AlHgCsTe$_{3}$ (space group #15), sodium dopant on a mercury site, at the chemical potential limit most favorable to the defect / ML-r²SCAN+rVV10 with HSE06 band edges (remark: further charges may be stable) / formation energy with Fermi level in mid gap 0.2 eV
Sr$_{8}$Sb$_{5}$I (space group #82) / ML-r2SCAN meta-GGA / electronic permittivity 8
(211)-oriented Al$_{2}$NiZn surface (space group #123) / ML-r2SCAN meta-GGA / work function 4.4 eV
AgCu$_{2}$In$_{2}$TlS$_{5}$ (space group #14) / ML-DD-r²SCANH / estimated band gap 1.4 eV